Within ML-r²SCAN, BaLa3Ga6Sn14 [P-6m2] is found to have an interband ε2 at 1.5 eV of 40.3.
Within ML-r²SCAN, Gd2Sb2IrRuO12 [P21/c] is found to have a Poisson's ratio (μ) of 0.305.